| Formula | Method | Remark | ΔE_f [eV atom⁻¹] |
|---|---|---|---|
| GaBTiON glass (30.2 at.% Ga, 6.8 at.% B, 5.5 at.% Ti, 39.1 at.% O and 18.4 at.% N) | ML-r2SCAN+rVV10 | a learned potential made the glass | -1.74 |